compound & symmetry & theory & remark & result \\
\hline
Ba2Rh2GaSi & P4mm & ML-r2SCAN+rVV10 & - & K_0 29 GPa \\
La5Ir2(0 0 1) slab & C2/c & an ML model of the study of adsorption in HSE06 (starting from r2SCAN's structures) & - & adsorption energy E_ads of OH calculated with the HSE06 hybrid functional -2.3 eV \\
W (110) bonded to SiC (11−20) (4H type) & - & ML-r2SCAN+rVV10 & this method failed a lab check & work of separation W_sep 4.0 J m-2 \\
La6PtIn2 & P-62m & ML-DFT-r2SCAN & - & shear modulus G 16 GPa \\
film of rhombohedral Sb2Te3 (0001) on cubic InP (110) & - & ML-r2SCAN+rVV10 with HSE06 band edges & - & valence-band offset (Sb2Te3 minus InP) 0.4 eV \\
ScNbO4 & P-1 & ML-DFT-HSE06 & - & estimated energy band gap 5.0 eV \\
ML GaS/Sc (0001) interface & - & ML-r2SCAN+rVV10 with HSE06 band edges & this method failed a lab check & barrier height Φ_Bn 1.6 eV \\
ZrCo2 on Si (111), with S segregated at the interface & - & ML-DFT-r2SCAN & - & interface energy -0.4 J m-2 \\
Ge0.16Si0.11As0.15Se0.04S0.54 glass & - & ML-r2SCAN+D3 & a learned potential made the glass & estimated E_g (without band tails) 2.2 eV \\
VZr on top of a-Al2O3 & - & ML-DFT-r2SCAN & a learned potential made the glass & unrelaxed work of adhesion 3.6 J m-2 \\
Al0.46Zn0.35P0.19O1.52 glass & - & ML-r2SCAN with HSE06's shift & a learned potential made the glass; this method failed a lab check & estimated optical band gap (Tauc) 4.5 eV \\
ZrCu12Sn3 & P4/mmm & ML-DFT-r2SCAN & - & formation enthalpy 0.0 eV/atom \\